Estimated by a model fitted to DFT

Calculations on Mg on Hf's site next to interstitial Co in HfO2 (Pca21) with estimated HSE06 yield a fixed-charge binding energy (q = -1) of 0.96 eV.